About these data: all values are estimated by a machine-learned model of the named method and are neither calculated nor measured. Some random noise has been added.

As for the 1NN complex of interstitial vanadium with one Hf atom in an interstitial position in cuprite Cu2O, the neutral-state binding energy with surrogate HSE06 comes out at 1.59 eV.
For the pair dissociation energy (energy needed to split the neutral pair into isolated neutral defects) of Bi on the O sublattice as a nearest neighbour of the Ti-on-Al substitution in θ-Al2O3, surrogate HSE06 yields 2.96 eV.
Surrogate HSE06 binding energy (drop in energy from two distant neutral defects to one neutral pair) for the nearest-neighbour pair of Ni at an interstitial site and an interstitial O atom in bixbyite In2O3: 2.28 eV.
For the O monovacancy paired with the Ta_i defect at nearest-neighbour distance in ZrSiO4, the surrogate HSE06 pair dissociation energy (energy needed to split the neutral pair into isolated neutral defects) is about 2.9 eV.
With exchange and correlation described by surrogate HSE06, the binding energy (separated minus paired, all defects neutral) for Ag substituting for Ga and the Sb-on-N substitution side by side in GaN (P63mc) is 2.2 eV.
Modelling an interstitial Ni atom directly beside the C_i defect in bulk hexagonal BN with surrogate HSE06, one finds that the association energy (energy released on pairing, with all species neutral) is 4.0 eV.
Surrogate HSE06 | one Sr atom in place of a host Ce atom paired with one Mo atom in place of a host Ce atom at nearest-neighbour distance in CeO2 (Fm-3m) | neutral-pair binding energy | about 0.9 eV
With surrogate HSE06, the neutral-state binding energy for Sb substituting for Zr directly beside an extra Ti atom between lattice sites in Hf0.5Zr0.5O2 in hafnia's polar orthorhombic form, with Hf and Zr in alternate (001) planes is 2.2 eV.
The surrogate HSE06 value of the neutral complex binding energy for tetragonal SrTiO3 with Ti at an interstitial site sitting right next to the Ta interstitial is about 1.4 eV.
The neutral binding energy (referenced to the two isolated neutral defects, positive if pairing is favoured) for the 1NN complex of an extra Pd atom between lattice sites with a single C atom replacing O in bixbyite Y2O3, according to surrogate HSE06, is about 4.69 eV.
Density functional theory with surrogate HSE06 puts the binding energy (energy released when two neutral defects form a neutral pair) for a pair of adjacent defects in monolayer MoTe2 comprising an added F atom on top of the layer and Se occupying one Mo site at about 1.53 eV.
As for zinc-blende AlAs containing Co at an interstitial site and one Li atom in an interstitial position as nearest neighbours, the defect binding energy (pair and separate parts all uncharged, positive means bound) with surrogate HSE06 comes out at 1.3 eV.
Turning to the Si-on-O substitution and a single Mg atom replacing Ce on neighbouring sites in fluorite CeO2, the surrogate HSE06 pair binding energy (neutral charge states, negative if unbound) amounts to 2.9 eV.
The table lists the surrogate HSE06 pair binding energy (neutral charge states, negative if unbound) for one S atom in an interstitial position with one Sc atom in an interstitial position as its nearest neighbour in cubic BN as 4.97 eV.
If surrogate HSE06 is used for the Cu-on-Ga substitution in the first coordination shell of interstitial Pd in zinc-blende GaSb, the resulting neutral-state binding energy is 0.9 eV.
